Output of a DFT surrogate for possibly hypothetical materials:

We ran ML-r²SCAN+rVV10 on monolayer BiOBr on AuAl2(111) and found that its unrelaxed interfacial cleavage energy is 0.33 J m-2.
We ran ML-r²SCAN+rVV10 on Bi2Se3 monolayer supported on NbN (100) and found that its unrelaxed interfacial cleavage energy is 1.55 J m-2.
We ran ML-r²SCAN+rVV10 on monolayer Bi2Se3 on Pd(111) and found that its unrelaxed interfacial cleavage energy is 1.56 J m-2.
When InSe monolayer supported on HfN (100) is calculated with ML-r²SCAN+rVV10, the unrelaxed interfacial cleavage energy is 2.21 J m-2.
We ran ML-r²SCAN+rVV10 on PdSe2 monolayer supported on Cd (10-10) and found that its unrelaxed interfacial cleavage energy is 0.51 J m-2.
When ZrS3 monolayer supported on HfTe2 is calculated with ML-r²SCAN+rVV10, the unrelaxed interfacial cleavage energy is 0.26 J m-2.
When WS2 monolayer supported on NiTe2 is calculated with ML-r²SCAN+rVV10, the unrelaxed interfacial cleavage energy is 0.29 J m-2.
When monolayer ZrNCl on Ir(111) is calculated with ML-r²SCAN+rVV10, the unrelaxed interfacial cleavage energy is 0.38 J m-2.
We ran ML-r²SCAN+rVV10 on GaTe monolayer supported on ZrSiTe and found that its unrelaxed interfacial cleavage energy is 0.24 J m-2.
When h-BN monolayer supported on As (0001) is calculated with ML-r²SCAN+rVV10, the unrelaxed interfacial cleavage energy is 0.24 J m-2.
We ran ML-r²SCAN+rVV10 on α-In2Se3 monolayer (octahedral In down) supported on TiC (100) and found that its unrelaxed interfacial cleavage energy is 0.57 J m-2.
When monolayer Bi2Te3 on W(111) is calculated with ML-r²SCAN+rVV10, the unrelaxed interfacial cleavage energy is 3.15 J m-2.
We ran ML-r²SCAN+rVV10 on α-In2Se3 monolayer (tetrahedral In down) supported on In (001) and found that its unrelaxed interfacial cleavage energy is 0.29 J m-2.
We ran ML-r²SCAN+rVV10 on GaTe monolayer supported on TaN (100) and found that its unrelaxed interfacial cleavage energy is 1.34 J m-2.
When HfS2 monolayer supported on Bi (0001) is calculated with ML-r²SCAN+rVV10, the unrelaxed interfacial cleavage energy is 0.29 J m-2.
When HfSe2 monolayer supported on Tl (10-10) is calculated with ML-r²SCAN+rVV10, the unrelaxed interfacial cleavage energy is 0.48 J m-2.
We ran ML-r²SCAN+rVV10 on h-BN monolayer supported on NiAl (110) and found that its unrelaxed interfacial cleavage energy is 0.30 J m-2.
We ran ML-r²SCAN+rVV10 on WSi2N4 monolayer supported on Ti3C2Cl2 and found that its unrelaxed interfacial cleavage energy is 0.30 J m-2.
We ran ML-r²SCAN+rVV10 on SnSe2 monolayer supported on Ru (10-11) and found that its unrelaxed interfacial cleavage energy is 6.02 J m-2.
We ran ML-r²SCAN+rVV10 on ZrNCl monolayer supported on As (01-12) and found that its unrelaxed interfacial cleavage energy is 0.27 J m-2.
We ran ML-r²SCAN+rVV10 on monolayer WSSe (Se side down) on ZrC(100) and found that its unrelaxed interfacial cleavage energy is 0.48 J m-2.
When monolayer ZrSe3 on Zn(0001) is calculated with ML-r²SCAN+rVV10, the unrelaxed interfacial cleavage energy is 0.73 J m-2.
We ran ML-r²SCAN+rVV10 on monolayer TiS3 on Sn(101) and found that its unrelaxed interfacial cleavage energy is 0.43 J m-2.
We ran ML-r²SCAN+rVV10 on monolayer PtS2 on Au(100) and found that its unrelaxed interfacial cleavage energy is 0.85 J m-2.